Surrogate-model predictions

Q: What does ML-r²SCAN+rVV10 give for P-6m2 WC(11-20) on Fd-3m Ge(110) (remark: this method failed a lab check: work of separation)?
A: The work of separation is 3.09 J/m².

Q: What does ML-r²SCAN+rVV10 give for Cmcm HfSi2(010) on P41212 SiO2(001) (remark: this method failed a lab check: work of separation)?
A: The work of separation is 2.98 J/m².

Q: What does ML-r²SCAN+rVV10 give for monoclinic Nb6C5(11-1) grown on hcp Tl(0001)?
A: The work of separation is 1.87 J/m².

Q: What does ML-r²SCAN+rVV10 give for cubic YB12(110) grown on bcc Ta(110)?
A: The work of separation is 5.47 J/m².

Task: estimate the ML-r²SCAN+rVV10 result for trigonal Ti3O(10-10) grown on hexagonal Ti2InN(0001).
Answer: work of separation 3.64 J/m²

Q: What does ML-r²SCAN+rVV10 give for orthorhombic SrCaGe(001) grown on orthorhombic Sr2Ge(010)?
A: The work of separation is 1 J/m².

Task: estimate the ML-r²SCAN+rVV10 result for Fm-3m CaF2(111) on R-3c Ga2O3(0001).
Answer: work of separation 0.67 J/m²

Q: What does ML-r²SCAN+rVV10 give for fcc Ni(111) grown on cubic ZrO2(110) (remark: this method failed a lab check: work of separation)?
A: The work of separation is 1.47 J/m².

Q: What does ML-r²SCAN+rVV10 give for P6/mmm LaGa2(0001) on Im-3m Li(111)?
A: The work of separation is 2.19 J/m².

Q: What does ML-r²SCAN+rVV10 give for Ir(001) deposited on Ta2Si(112) (remark: this method has passed no lab check, and failed one on pairs that react)?
A: The work of separation is 5.62 J/m².

Q: What does ML-r²SCAN+rVV10 give for tetragonal Pd4Se(100) grown on hexagonal Zn(0001)?
A: The work of separation is 3.07 J/m².

Task: estimate the ML-r²SCAN+rVV10 result for 4H SiC(0001)B on P4/mbm RbAlF4(100).
Answer: work of separation 1 J/m²

Q: What does ML-r²SCAN+rVV10 give for orthorhombic CaAg(001) grown on tetragonal Cu2CdSiTe4(001) (remark: this method failed a lab check: work of separation)?
A: The work of separation is 1.33 J/m².

Task: estimate the ML-r²SCAN+rVV10 result for Ca(001) deposited on ThO2(110) (remark: this method failed a lab check: a work of adhesion's change between two substrates).
Answer: work of separation 0.83 J/m²

Task: estimate the ML-r²SCAN+rVV10 result for Pm-3n W(100) on Pnna GeAsSe(001) (remark: this method failed a lab check: work of separation).
Answer: work of separation 2.64 J/m²

Q: What does ML-r²SCAN+rVV10 give for pyrochlore La2Zr2O7(110) grown on zinc-blende AlSb(110)?
A: The work of separation is 0.71 J/m².